Estimated by a model fitted to DFT

| formula | functional | remark | result |
|---|---|---|---|
| MoSi2(001)/VN(100) interface | ML-r2SCAN+rVV10 | - | work per unit area to separate the interface into two free surfaces 1.9 J/m2 |
| MgPd(110)/Ti2AlN(0001) interface | ML-r2SCAN+rVV10 | - | work per unit area to separate the interface into two free surfaces 3.7 J/m2 |
| ScB2(11-20)/TiO2(110) (P42/mnm) interface | ML-r2SCAN+rVV10 | this method failed a lab check: work of separation | work per unit area to separate the interface into two free surfaces 2 J/m2 |
| Ta3B2(100)/FeAs2(010) interface | ML-r2SCAN+rVV10 | this method failed a lab check: work of separation | work per unit area to separate the interface into two free surfaces 2.7 J/m2 |
| Sc(0001) coating on KCl(110) | ML-r2SCAN+rVV10 | this method failed a lab check: a work of adhesion's change between two substrates | reversible work per unit area to separate the interface into two free surfaces 0.7 J/m2 |
| Ag2O(110)/CoF2(110) interface | ML-r2SCAN+rVV10 | - | work per unit area to separate the interface into two free surfaces 1 J/m2 |
| FeNi3(100)/MnSe(100) interface | ML-r2SCAN+rVV10 | this method failed a lab check: work of separation | work per unit area to separate the interface into two free surfaces 1.9 J/m2 |
| Ni2B(211)/WB(001) interface | ML-r2SCAN+rVV10 | - | work per unit area to separate the interface into two free surfaces 4.5 J/m2 |